According to ML-r2SCAN, a dilute Ba solute in Zn in Fm-3m has a ΔH_sol (elemental solute reference) of 2.59 eV.

According to ML-r2SCAN, Hf2Mg3N6Ta in C2/m has a Drude plasma frequency of 3.52 eV.

According to ML-r2SCAN+rVV10 with HSE06 band edges, a film of tetragonal ditantalum silicide (101) on spinel magnesium orthogermanate (111) (remark: this method failed a lab check) has an n-type Schottky barrier height of 0.91 eV.

At the ML-r2SCAN level, the GeO5Sc2 (001) surface in Pnma shows a surface energy σ of 0.98 J/m².